Estimates for ideal, clean interfaces

ML-estimated r²SCAN+rVV10 gives a Pd<sub>2</sub>B(010) [Pnnm]/Ru<sub>7</sub>B<sub>3</sub>(11-20) [P6<sub>3</sub>mc] junction a work of interfacial separation of 3.88 J/m².
ML-estimated r²SCAN+rVV10 gives a ZrTe<sub>3</sub>(001) [P2<sub>1</sub>/m]/Li<sub>3</sub>TaO<sub>4</sub>(001) [C2/c] junction (remark: this method failed a lab check: work of separation) a work of interfacial separation of 0.32 J/m².
ML-estimated r²SCAN+rVV10 predicts that a Zr<sub>9</sub>S<sub>2</sub>(101) [I4<sub>1</sub>/amd]/Pb(110) [Fm-3m] junction has a work of interfacial separation of 2.43 J/m².
ML-estimated r²SCAN+rVV10 gives P-6m2 WC(10-10) on Imm2 Cu2SnTe3(010) a work of interfacial separation of 1.34 J/m².
ML-estimated r²SCAN+rVV10 gives a CuInSe<sub>2</sub>(110) [I-42d]/CsBr(110) [Pm-3m] junction a work of interfacial separation of 0.35 J/m².
ML-estimated r²SCAN+rVV10 gives a NbN(10-12) [P-6m2]/YRh<sub>2</sub>(100) [Fd-3m] junction a work of interfacial separation of 3.72 J/m².
ML-estimated r²SCAN+rVV10 gives a Sb(01-15) [R-3m]/Nb<sub>2</sub>O<sub>5</sub>(001) [C2/c] junction (remark: this method failed a lab check: work of separation) a work of interfacial separation of 0.31 J/m².
ML-estimated r²SCAN+rVV10 predicts that an Ag(111) [Fm-3m]/HoHg(110) [Pm-3m] junction has a work of interfacial separation of 2.06 J/m².
ML-estimated r²SCAN+rVV10 gives a HfSiS(001) [P4/nmm]/Ca<sub>3</sub>SnO(110) [Pm-3m] junction (remark: this method failed a lab check: work of separation) a work of interfacial separation of 0.74 J/m².
ML-estimated r²SCAN+rVV10 predicts that P63/mmc WSe2(0001) on P63/mmc K3P(10-10) has a work of interfacial separation of 0.34 J/m².
ML-estimated r²SCAN+rVV10 predicts that an Al(100) [Fm-3m]/ZrSi<sub>2</sub>(021) [Cmcm] junction has a work of interfacial separation of 1.99 J/m².
ML-estimated r²SCAN+rVV10 predicts that P63/mmc ScTe(10-10) on P6/mmm NbAu2(11-20) has a work of interfacial separation of 1.35 J/m².